ML estimates for materials that may not exist (not calculations)

Ag2 Mn7 Y3 [R-3m, #166] by ML-DFT-r2SCAN -> resistivity × MFP along the best axis 25.9 ×10⁻¹⁶ Ω m²
Al3 Ge2 Pt1 Zr3 [P-62m, #189] by ML-DFT-r2SCAN -> resistivity × MFP along the best axis 17.7 ×10⁻¹⁶ Ω m²
In2 Mg7 Sr3 [R-3m, #166] by ML-DFT-r2SCAN -> resistivity × MFP along the best axis 18.0 ×10⁻¹⁶ Ω m²
Co5Ba [Cmmm] by ML-DFT-r2SCAN -> resistivity × MFP along the best axis 11.8 ×10⁻¹⁶ Ω m²
Co3 Pd1 Te8 [C2/m, #12] by ML-r2SCAN+rVV10 -> resistivity × MFP along the best axis 14.2 ×10⁻¹⁶ Ω m²
Cd3 Hg5 Sn2 Yb5 [Cmcm, #63] by ML-DFT-r2SCAN -> resistivity × MFP along the best axis 19.6 ×10⁻¹⁶ Ω m²
Ga3 Mg2 Rh2 [C2/m, #12] by ML-DFT-r2SCAN -> resistivity × MFP along the best axis 12.4 ×10⁻¹⁶ Ω m²
Co5Ni3Zn18 [Cm] by ML-DFT-r2SCAN -> resistivity × MFP along the best axis 14.1 ×10⁻¹⁶ Ω m²
Y3Al8Sb [R3m] by ML-DFT-r2SCAN -> resistivity × MFP along the best axis 21.4 ×10⁻¹⁶ Ω m²
Ag5 Al15 Er3 In6 Sr1 Zn2 [P1, #1] by ML-DFT-r2SCAN -> resistivity × MFP along the best axis 18.4 ×10⁻¹⁶ Ω m²
La4 Mg6 Ta5 V3 W2 [Cmmm, #65] by ML-DFT-r2SCAN -> resistivity × MFP along the best axis 15.5 ×10⁻¹⁶ Ω m²
Pd2 Te6 Y1 [C2/m, #12] by ML-r2SCAN+rVV10 -> resistivity × MFP along the best axis 21.9 ×10⁻¹⁶ Ω m²
In1 Pt1 Y2 [Cmcm, #63] by ML-DFT-r2SCAN -> resistivity × MFP along the best axis 13.6 ×10⁻¹⁶ Ω m²
Cu5 Mg1 Rh4 Sc5 Sn6 [C2, #5] by ML-DFT-r2SCAN -> resistivity × MFP along the best axis 16.4 ×10⁻¹⁶ Ω m²
Ag1 Au1 Ir6 Ni2 [P-1, #2] by ML-DFT-r2SCAN -> resistivity × MFP along the best axis 9.5 ×10⁻¹⁶ Ω m²
Fe15 Ga3 Nb18 Pd1 Yb1 [Pmmm, #47] by ML-DFT-r2SCAN -> resistivity × MFP along the best axis 15.2 ×10⁻¹⁶ Ω m²